| formula | symmetry | theory | workfunction [eV] |
|---|---|---|---|
| monoclinic Ca3Au2C4 (001) | #12 | ML-r²SCAN | 3.1 |